Estimated by a model fitted to DFT

| Crystal | Symmetry | System | Theory | Result |
|---|---|---|---|---|
| SiC | P63mc | C-site O with an adjacent C vacancy in the -2 charge state, 4H | estimated HSE06 | migration barrier 3.94 eV |
| monoclinic ZrO2 | - | +1 state of interstitially diffusing Fe | ML-estimated r2SCAN | migration barrier 2.73 eV |
| hexagonal La2O3 | - | Te(i) in charge state +6 | ML-predicted r2SCAN | energy barrier for diffusion (excluding formation) 2.24 eV |
| YOF | R-3m | Fe in interstitial configuration with charge +2, rhombohedral | ML-r2SCAN | migration barrier 2.38 eV |
| ZnTe | - | interstitial Mn atom in charge state +3, zinc-blende | estimated HSE06 | migration enthalpy 0.87 eV |
| Ga2O3 | - | interstitial Cd atom in the +2 charge state, β-phase | ML-estimated r2SCAN | energy barrier for diffusion (excluding formation) 0.62 eV |
| ZnS | - | 0 state of the Hf_Zn-V_Zn pair, zinc-blende | ML-predicted r2SCAN | rate-limiting migration barrier 1.57 eV |
| HfO2 | Pca21 | interstitial Y diffusion, polar orthorhombic, charge +1 | ML-predicted HSE06 | diffusion barrier 2.23 eV |